Output of a DFT surrogate for real and hypothetical materials:

ML-r2SCAN+rVV10 predicts that fcc Ag(100) deposited on tetragonal BaZrO$_{3}$(100) (remark: this method failed a lab check) has a work of separation of 1.0 J/m2.
ML-r2SCAN+rVV10 predicts that cubic Gd$_{2}$O$_{3}$(110) deposited on chalcopyrite CuAlTe$_{2}$(110) (remark: this method failed a lab check) has a work of separation of 1.1 J/m2.